{"compound": "B6MoO12", "space_group": "P6", "method": "ML-HSE", "predicted band-gap energy [eV]": 4.11}
{"compound": "Li2BeF4 (FLiBe)", "space_group": "R-3", "method": "ML-HSE", "predicted band-gap energy [eV]": 10.07}
{"compound": "a-SiO2/a-HfO2 interface with Eu–U oxide interlayer (cation ratio 50:50)", "method": "ML-r²SCAN", "remark": "a learned potential made the glass; this method failed a lab check; the HfO2 is largely crystalline", "threshold-voltage change (ΔV_TH) [V]": -0.238}
{"compound": "Sr4MgBe7V8O32", "space_group": "P21/c", "method": "ML-r²SCAN", "enthalpy of formation [eV per atom]": -2.91}
{"compound": "P-4m2 Ga2AsP(100) [zincblende (110)]/I-42d CuBSe2(101) interface", "method": "ML-r²SCAN+rVV10 with HSE06 band edges", "valence-band offset (Ga2AsP minus CuBSe2) [eV]": -0.04}
{"compound": "InSb(P2O7)2", "space_group": "Pna21", "method": "ML-HSE", "predicted band-gap energy [eV]": 5.29}
{"compound": "Na2Mo2O7 (sodium dimolybdate)", "space_group": "P21/c", "method": "ML-r²SCAN+U", "predicted band-gap energy [eV]": 3.46}
{"compound": "WO(P2O7)", "space_group": "C2/m", "system": "substitutional tantalum on the tungsten site (Ta_W)", "method": "ML-HSE", "remark": "further charges may be stable", "(0/+1) CTL above the VBM [eV]": 0.51}
{"compound": "NiSn", "space_group": "Pm-3m", "system": "(111) surface", "method": "ML-r²SCAN", "work function [eV]": 4.50}
{"compound": "CdBeS2", "space_group": "I-42d", "system": "at 300 K", "method": "ML-r²SCAN", "isotope-pure lattice thermal conductivity (LTC) [W/m·K]": 9.4}
{"compound": "Gd(SO4)F (gadolinium fluoride sulfate)", "space_group": "C2/m", "method": "ML-r²SCAN", "ε(0)": 7.8}
{"compound": "Li3BN2", "space_group": "P21/c", "system": "Ce on Li's site", "method": "ML-HSE", "remark": "further charges may be stable", "(0/+1) CTL above the VBM [eV]": 3.48}
{"compound": "a-Si0.55B0.33Na0.12O1.66", "method": "ML-r²SCAN with HSE06's shift", "remark": "a learned potential made the glass; this method failed a lab check", "predicted optical band gap E_g from the Tauc plot [eV]": 7.42}
{"compound": "IrTe2 contact to monolayer GeS", "method": "ML-r²SCAN+rVV10", "work of adhesion W_adh for rigid separation [J m-2]": 0.34}
{"compound": "CaAuCuGe2", "space_group": "I-4m2", "method": "ML-r²SCAN", "shear elastic modulus [GPa]": 34.4}
{"compound": "interface of AgNbO3 with BaSnO3, coherently strained to (001)-oriented Ba0.5Pb0.5TiO3", "method": "an ML model of a dielectric-dependent hybrid + SOC", "remark": "this method failed a lab check", "conduction-band offset (BaSnO3 minus AgNbO3) [eV]": 0.10}
{"compound": "P42/mnm GeO2(110)/P63/mmc BN(0001) interface", "method": "ML-r²SCAN+rVV10 with HSE06 band edges", "valence-band offset (GeO2 minus BN) [eV]": -2.70}
{"compound": "LiSrS", "space_group": "P4/nmm", "system": "neutral lithium vacancy (V_Li), Li-rich", "method": "ML-r²SCAN+rVV10", "formation energy E_f [eV]": 0.59}
{"compound": "Mg4Zn2CuAgSb4", "space_group": "Pc", "system": "(011) surface", "method": "an ML model of the study of adsorption in HSE06+D4 (starting from r²SCAN+rVV10's structures)", "O* adsorption energy ΔE_ads (hybrid DFT, HSE06+D4) [eV]": -0.47}
{"compound": "Pmmn Cu3Sn(021) contact on C2/c Y2MoO6(110)", "method": "ML-r²SCAN+rVV10 with HSE06 band edges", "remark": "this method failed a lab check", "E_c − E_F at the interface [eV]": 0.36}
{"compound": "Fm-3m LaBi(100) on P-4m2 AlGaAs2(112) [zincblende (110)]", "method": "ML-r²SCAN+rVV10 with HSE06 band edges", "remark": "this method failed a lab check", "E_c − E_F at the interface [eV]": 0.84}
{"compound": "InMo(PoO4)2", "space_group": "C2/m", "method": "ML-HSE", "ion-clamped dielectric constant": 5.87}
{"compound": "Y3CoO6", "space_group": "R-3", "method": "ML-r²SCAN+U", "remark": "without LO-TO splitting", "highest phonon wavenumber at q = 0 (without LO–TO splitting) [cm^-1]": 632}
{"compound": "P63mc MoN(10-10) contact on P42/mnm MgSb2O6(101), coincidence cell 3", "method": "ML-r²SCAN+rVV10 with HSE06 band edges", "remark": "this method failed a lab check", "E_c − E_F at the interface [eV]": -0.08}
{"compound": "Al2Te3 (aluminum telluride)", "space_group": "Cc", "system": "substitutional oxygen on the tellurium site (O_Te)", "method": "an ML model of the study of a defect (r²SCAN+rVV10, against HSE06's band edges)", "remark": "further charges may be stable", "ΔE_f of the defect at midgap under optimal growth conditions for its formation [eV]": 1.63}
{"compound": "AuAl3P2Se2", "space_group": "P-4m2", "system": "gold vacancy (V_Au)", "method": "ML-HSE", "remark": "further charges may be stable", "(−1/0) CTL above the VBM [eV]": 0.14}
{"compound": "amorphous lanthanum yttrium zirconium strontium oxynitride (La0.3Y0.28Zr0.23Sr0.19O0.682N0.558)", "method": "ML-r²SCAN+rVV10", "remark": "a learned potential made the glass", "modulus of elasticity in tension [GPa]": 80}
{"compound": "interface of K0.5Ag0.5NbO3 with CaTiO3, coherently strained to (001)-oriented LaAlO3", "method": "an ML model of a dielectric-dependent hybrid + SOC", "remark": "this method failed a lab check", "conduction-band offset (CaTiO3 minus K0.5Ag0.5NbO3) [eV]": 0.86}
{"compound": "Be2FeTa2O8", "space_group": "Pbcn", "method": "ML-r²SCAN+U+rVV10", "shear elastic modulus [GPa]": 85}
{"compound": "Pd(001)–MgTiO3(0001) interface", "method": "ML-r²SCAN+rVV10 with HSE06 band edges", "E_c − E_F at the interface [eV]": 2.52}
{"compound": "Fm-3m Cu(111) on P31c Si3N4(10-10)", "method": "ML-r²SCAN+rVV10 with HSE06 band edges", "remark": "this method failed a lab check", "E_c − E_F at the interface [eV]": 4.26}
{"compound": "CrNi2Ir", "space_group": "Imma", "method": "ML-r²SCAN", "bulk modulus K [GPa]": 221}